The (100) surface of K3Ba2Nb3Al4Cl12O11 in C2 (from the bulk band edges) was studied in ML-r²SCAN, where its VBM depth below vacuum equals 7.10 eV. amorphous As7Te69S24 (at.%) was studied in ML-r2SCAN+rVV10 (remark: a learned potential made the glass), where its density equals 5.05 g/cm3. Sr5CaIr4O18 in Pbcn was studied in ML-HSE, where its predicted Eg equals 1.96 eV. S vacancy migration in tetragonal Li3US4 in I4/mmm (ion charge: -2, path: the easiest) was studied in ML-r2SCAN+rVV10 on a learned potential's paths, where its migration energy barrier equals 0.86 eV.